Estimates from a network trained on simulations for real and hypothetical materials (not first-principles results)

Task: estimate the ML-r2SCAN result for Ti4Ge2C3 (space group R-3m).
Answer: reflectivity (550 nm) 50.4 %

Q: What does ML-r2SCAN give for Ba2AuIn3Ge4 (space group P-4m2, #115)?
A: The reflectivity (550 nm) is 55.5 %.

Task: estimate the ML-r2SCAN result for Sr3Ga3Al2 (space group Cmcm, #63).
Answer: reflectivity (550 nm) 55.4 %

Q: What does ML-r2SCAN give for Fe5Co2Ni (space group I4/mmm, #139)?
A: The reflectivity (550 nm) is 54.0 %.

Q: What does ML-r2SCAN give for Au4In2Ge (space group P2_1/m, #11)?
A: The reflectivity (550 nm) is 74.3 %.

Q: What does ML-r2SCAN give for Ir2HfB (space group Cmcm, #63)?
A: The reflectivity (550 nm) is 49.1 %.

Task: estimate the ML-r2SCAN result for Zr2TiAu (space group P4/mmm).
Answer: reflectivity (550 nm) 62.2 %

Task: estimate the ML-r2SCAN result for CrGa2In3 (space group Pmc2_1, #26).
Answer: reflectivity (550 nm) 71.4 %